Surrogate-model predictions

When Im-3m Li(110) on R-3m LiPb(01-12) is calculated with surrogate r2SCAN+rVV10, the work of separation W_sep is 1.27 J/m². We ran surrogate r2SCAN+rVV10 on a cubic Ti2C(100)/CsCl-type YAg(110) stack and found that its work of separation W_sep is 2.46 J/m².